Estimates, from a fitted model

Columns: ML-estimated thermal conductivity [W/m·K]; ML-estimated Young modulus [GPa]; ML-estimated formation enthalpy [eV/atom]
BaTb2Se4 = 1.30 71 -2.23
ZrSb9Rh3 = 2.67 140 -0.45
GaBa4Se8 = 0.66 43 -1.63
AgBSe2 = 1.03 54 -0.17
Ba4ErGa3Co3O13 = 1.90 110 -2.50
Ag3MgS3.8Se0.2 = 0.426 38 -0.47
NdTaMnSb2O5 = 2.96 110 -2.33
Ba4ErDy3O10 = 1.23 130 -3.49
CrSiS3 = 2.78 61 -0.86
Ca3Te2O7 (Ccce, No. 68) = 1.90 69 -2.36
BaGeTeO6 = 5.3 120 -2.06
P2Au (P2_1/c, No. 14) = 2.72 110 -0.13
Zn2LuO5 = 3.97 140 -2.08
Ce0.99Gd0.01O2 = 10.9 220 -3.81
Li3NiP7 = 3.74 100 -0.49
Al4InP5 = 17.5 110 -0.69
CsK5S3 = 1.61 24 -1.34
Cs2ZnI3 = 0.433 15 -1.42
CuCr1.6Sn0.4S4 = 1.68 90 -0.75
ZnFe1.98Mo0.02O4 = 7.2 180 -1.76
KFe(WO4)2 = 2.60 58 -2.12
NaPrS2 = 2.54 68 -2.05
Mn2Mo2S13Se5 = 1.97 28 -0.43
TbGaSe3 = 1.02 65 -1.45
CeNiSb = 2.36 100 -0.93
K5Gd3O7 = 2.35 78 -2.68
CrAs2O6 = 6.7 120 -1.68
K9Ga5Sn2S14 = 0.90 30 -1.20
Ca3V6Fe3Sb11 = 2.36 90 -0.40
NaLaFe2O6 = 5.5 180 -2.19
MnCoO2 = 6.5 150 -1.67
HfNi0.96Cu0.1 = 15.4 130 -0.48